Estimated by a model fitted to DFT

formula & space group & system & method & result \\
\hline
bulk 2H-WSe2 & - & complex of La substituting for W and a Si_W substitution & surrogate HSE06 & complex binding energy with E_F at the conduction band's bottom -0.73 eV \\
diamond & - & Al_C-La_C complex & estimated HSE06 & binding energy with the Fermi level at the conduction band's bottom -1.33 eV \\
tungstenite (WS2) & P63/mmc & Zn_W substitutional defect directly beside interstitial Na & surrogate HSE06 & binding energy (positive if they attract) (between neutral defects) 1.94 eV \\
Hf0.5Zr0.5O2 in hafnia's polar orthorhombic form, with Hf and Zr in alternate (001) planes & - & B on the Zr site next to a Li atom occupying a Zr site & ML-estimated HSE06 & defect-pair binding energy for B_Zr(+1) + Li_Zr(0) → B_Zr–Li_Zr(+1) 1.59 eV \\
bixbyite In2O3 & - & As_O-La_In pair & ML-predicted HSE06 & complex binding energy, As_O(+1) + La_In(0) → As_O–La_In(+1) 0.23 eV \\
rutile GeO2 & P42/mnm & Ag on Ge's site next to interstitial H & ML-predicted HSE06 & binding energy, neutral complex from neutral partners 3.89 eV \\
4H-SiC & - & complex of Ba replacing a C atom and Si at a C site & ML-estimated HSE06 & defect-pair binding energy for Ba_C(+1) + Si_C(0) → Ba_C–Si_C(+1) 0.89 eV \\
polar orthorhombic HfO2 & - & S on O's site next to interstitial Cu & ML-predicted HSE06 & binding energy for S_O(0) + Cu_i(+1) → S_O–Cu_i(+1) 0.66 eV \\
silicon & - & nearest-neighbor pair of interstitial manganese and a potassium interstitial & estimated HSE06 & neutral-state association energy 0.39 eV \\
h-BN & P63/mmc & K on B's site next to N on B's site & surrogate HSE06 & binding energy with pair and constituents neutral 3.3 eV \\
rhombohedral LaAlO3 & - & substitutional fluorine on the oxygen sublattice paired with substitutional lithium on the lanthanum sublattice & ML-estimated HSE06 & complex binding energy, F_O(+1) + Li_La(-1) → F_O–Li_La(0) 0.45 eV \\
α-SnO & - & La substituting for Sn as a nearest neighbour of a single Sb atom replacing Sn & estimated HSE06 & charge-neutral pair binding energy 0.77 eV \\
beta-Si3N4 & P63/m & substitutional Lu on the Si site in the first coordination shell of a single Li interstitial & surrogate HSE06 & binding energy (positive if they attract) (Lu_Si(-1) + Li_i(-1) → Lu_Si–Li_i(-2)) 0.14 eV \\
beta-Ga2O3 & C2/m & Sc_Ga-N_i pair & ML-estimated HSE06 & binding energy when E_F lies at the host's own trapped hole's level 0.01 eV \\
α-quartz SiO2 & - & complex of an Ag_Si substitution and lithium substituting for silicon & ML-HSE06 & binding energy (attraction positive) for Ag_Si(0) + Li_Si(+1) → Ag_Si–Li_Si(+1) 3.18 eV \\
orthorhombic Si2N2O & - & Mg on Si's site next to a vacancy of Si & ML-HSE06 & binding energy of the neutral pair 2.68 eV \\